{"compound": "GdNbV4O12", "space_group": "C2", "method": "ML-HSE06 hybrid DFT", "energy gain of the FM state over the most stable alternative spin configuration [meV per magnetic atom]": -1}
{"compound": "Ge₄Ni₄Sr₃", "space_group": "No. 217", "method": "ML-r2SCAN+U", "paramagnetic Curie–Weiss temperature [K]": 42}
{"compound": "AuHf₂S₁₀Ta₂Tl₆", "space_group": "No. 12", "method": "ML-r2SCAN+rVV10", "R(550 nm) [%]": 32}
{"compound": "As₂Ba₃Si₄", "space_group": "No. 12", "method": "ML-r2SCAN meta-GGA", "C33 [GPa]": 92}
{"compound": "H₄K₂Mg", "space_group": "No. 139", "method": "ML-r2SCAN meta-GGA", "transverse elastic wave velocity v_t [km/s]": 3.4}
{"compound": "BaBiAgO3", "space_group": "P21/m", "method": "ML-r2SCAN meta-GGA", "Young's modulus (Y) [GPa]": 44}
{"compound": "In₄N₃Si", "space_group": "No. 194", "method": "ML-r2SCAN meta-GGA", "DOS-weighted average phonon frequency ω_av [cm^-1]": 266}
{"compound": "LiScCr2O8", "space_group": "I-4m2", "method": "ML-r2SCAN shifted to the HSE06 gap", "photon energy at which the direct absorption coefficient reaches 1 μm⁻¹ [eV]": 3.5}
{"compound": "La₂Sb₂Sc", "space_group": "No. 12", "method": "ML-r2SCAN meta-GGA", "density of states at the Fermi level [per eV per atom]": 0.60}
{"compound": "O₄SiZn₂ phase II", "system": "Ni_Zn", "method": "ML-HSE06 hybrid DFT", "remark": "further charges may be stable", "(+1/0) donor level below the conduction band [eV]": 3.4}
{"compound": "Au₃Ge₄PtSr₂", "space_group": "No. 115", "method": "ML-r2SCAN meta-GGA", "root-mean-square Fermi velocity [×10⁵ m/s]": 6.8}
{"compound": "ordered Ba₀.₇₅Sr₂.₂₅ScO₄F", "space_group": "No. 89", "method": "ML-r2SCAN meta-GGA", "DOS-weighted average phonon frequency ω_av [cm^-1]": 260}